Rough figures, taken from calculations and perturbed at random

When mobile interstitial C [-2] in LaAlO3 in R-3c (rhombohedral) is calculated with approximate HSE06, the migration barrier (in all three dimensions) is 2.68 eV.
When interstitial gold diffusion in BN in P63/mmc (hexagonal, charge -1) is calculated with approximate HSE06, the migration barrier (within the (0 0 1) plane) is 0.39 eV.
When interstitial vanadium diffusion in bulk 2H-tungsten(IV) sulfide (charge state +2, unpaired electrons: 3) is calculated with approximate DFT-HSE06 (remark: r2SCAN's barrier changed by -0.15 eV from the smaller supercell to the larger, so it may not be converged in the cell's size), the migration barrier (within the (0 0 1) plane) is 1.19 eV.
When the -2 state of Y-site Ge with an adjacent Y vacancy in Y2O3 in Ia-3 (bixbyite) is calculated with approximate r2SCAN, the migration barrier (in all three dimensions) is 2.82 eV.